Estimates, from a fitted model

Columns: ML-estimated heat of formation [eV/atom]; ML-estimated thermal expansion coefficient [10⁻⁶/K]; ML-estimated modulus of compression [GPa]; ML-estimated melting point T_m [K]
Se₀.₂Ti₀.₈Ga₁.₅ | -0.52 14.2 100 1400
intermetallic Ir₀.₃₅Re₀.₆₅ | -0.23 5.6 370 3000
intermetallic TaRh₂ | -0.55 8.3 260 2100
TlAgS₂ (thallium silver sulfide) | -0.19 7.5 46 880
intermetallic Gd₃Ni₁₅Au₂ | -0.29 11.4 150 1700
iron trialuminide | -0.28 12.4 110 1400
IS | 0.05 36.5 9 350
CuSeO4 | -0.8 12.8 54 850
CoH₆SO₇ | -1.2 19.1 38 610
HgPb | -0.05 31.9 37 500
Pm-3m InCo | -0.01 14.3 130 1300
PrO₄ (praseodymium oxide) | -2.0 21.4 67 1100
Rb₂NaYCl₆ (rubidium sodium yttrium chloride) (Fm3̄m, #225) | -2.5 32.2 20 1000
RbCuBr3 | -1.1 30.8 15 710
ytterbium disilicide | -0.55 13.5 80 1600
Ge4Cr | 0.00 15.3 100 990
sodium erbium fluoride | -4.0 17.3 76 1200
intermetallic LuPd₂ | -0.9 12.3 140 1900
Ho2HfO5 | -3.9 7.6 150 2700
Cr₂O (chromium oxide) | -1.1 11.0 190 1900
HO₄Cl (Pnma, #62) | -0.26 46.0 13 250
Ag₃TaSe₂ (silver tantalum selenide) | -0.34 15.4 75 1200
C2/c Tm2O2(SO4) | -3.0 11.3 130 1700
P4/nmm ZnClBr | -1.3 25.5 15 590
As₃O₉Y | -2.0 7.2 69 1200
Fm-3m CrAg | 0.17 14.1 100 1500
Cu₂C (copper carbide) | 0.46 13.3 140 1300
Fe2SiO4F2 | -2.4 9.0 120 1300
CaMn₂S₄ (calcium manganese sulfide) | -1.3 14.8 55 1300
Nd₃IrBr₃ (neodymium iridium bromide) | -1.6 18.7 40 1400
R-3 Li8ZrSe6 | -1.4 24.6 36 1300
KSeF₅ | -2.2 39.4 14 480